Task: estimate the ML-r2SCAN result for the (10-10) surface of CeYGe<sub>4</sub>S<sub>7</sub> (space group No. 186).
Answer: valence band maximum below the vacuum level 4.9 eV

Task: estimate the ML-r2SCAN result for Pr<sub>7</sub>GaNb<sub>8</sub>O<sub>32</sub> (space group No. 5).
Answer: ε(0) 22

Task: estimate the ML-r2SCAN+rVV10 result for 1L SnS<sub>2</sub>/ZrSiTe.
Answer: unrelaxed W<sub>sep</sub> 0.2 J m-2

Q: What does ML-r2SCAN+rVV10 give for Ru(0001)/Sr<sub>2</sub>TiO<sub>4</sub>(001) (remark: this method failed a lab check)?
A: The work of separation W<sub>sep</sub> is 1.0 J m-2.

Task: estimate the ML-r2SCAN+rVV10 with HSE06 band edges result for cubic Na<sub>2</sub>Se(111)/cubic InAs(110).
Answer: VBO (Na<sub>2</sub>Se − InAs) -0.9 eV

Q: What does ML-r2SCAN give for the (0001) surface of CaGa<sub>2</sub>N<sub>2</sub> (space group No. 166)?
A: The valence band maximum below the vacuum level is 4.7 eV.

Task: estimate the ML-r2SCAN result for amorphous Zr67Fe28Nb5 (remark: a learned potential made the glass).
Answer: energy of formation from the elements 0.1 eV per atom

Q: What does ML-r2SCAN give for a-(Sc<sub>0.69</sub>In<sub>0.17</sub>Ga<sub>0.14</sub>)<sub>2</sub>O<sub>3</sub> (remark: a learned potential made the glass)?
A: The low-frequency dielectric constant is 18.